ML estimates:

Calculations on Ti7AlGeN3 (I-4m2) with ML-DFT-r2SCAN yield a real permittivity ε′ at 633 nm of 0.9. With ML-DFT-r2SCAN, we obtain for Rh$_3$Ir$_4$Sn (P4/mmm) a Young's modulus of elasticity of 371 GPa. Calculations on GaFeNpO$_6$ (P-31c) with ML-r2SCAN+U yield a hole DOS mass m$_{dh}$ of 15.6 m₀. With ML-r2SCAN and r2SCAN+rVV10, we obtain for MgGaAlTe$_2$Se$_2$ (P1) an electronic part of the polarisability (α$_{el}$) of 30.4 Å³ per formula unit.